Compound & Space group & Case & Functional & Lattice thermal conductivity [W/(m K)] \\
\hline
Li$_{2}$ZnSiO$_{4}$ (lithium zinc silicate) & Pnma, orthorhombic & temp. 300 K & ML-r²SCAN & 11.1 \\
Ac(CO3)(OH) & P212121 & at 300 K & ML-r²SCAN & 1.58 \\
Ag$_{2}$GaInTe$_{4}$ & I-42m, tetragonal & temp. 300 K & ML-r2SCAN+rVV10 & 1.31 \\
GaIrNd$_{2}$O$_{6}$ & R-3, rhombohedral & temp. 300 K & ML-r2SCAN+U & 2.96 \\
ClMoO$_{4}$Sm & P-1, triclinic & temp. 300 K & ML-r²SCAN & 1.87 \\
CdNaTe$_{3}$Y & Cmcm, orthorhombic & temp. 300 K & ML-r2SCAN+rVV10 & 0.83 \\
F$_{8}$O$_{2}$SrV$_{2}$ & P-1, triclinic & temp. 300 K & ML-r2SCAN+rVV10 & 1.38 \\
IrNi$_{3}$O$_{5}$ & C2/m, monoclinic & temp. 300 K & ML-r2SCAN+U & 11.8 \\
KP3 & R3 & at 300 K & ML-r²SCAN & 0.56 \\
Al$_{8}$Ge$_{2}$SiSnTe$_{4}$ & I-4, tetragonal & temp. 300 K & ML-r2SCAN+rVV10 & 15.3 \\
AgInTeS & I212121 & at 300 K & ML-r2SCAN+rVV10 & 0.57 \\
As$_{3}$Ga$_{3}$In$_{2}$S$_{3}$ & C2/m, monoclinic & temp. 300 K & ML-r2SCAN+rVV10 & 5.4 \\
MgSr2Ca2F10 & P1 & at 300 K & ML-r²SCAN & 2.05 \\
AgY5S8 & F-43m & at 300 K & ML-r²SCAN & 2.38 \\
HgMg$_{5}$SSe$_{17}$Si$_{6}$ & Cm, monoclinic & temp. 300 K & ML-r2SCAN+rVV10 & 0.88 \\
AsCa$_{4}$SbSe & I4mm, tetragonal & temp. 300 K & ML-r²SCAN & 1.46 \\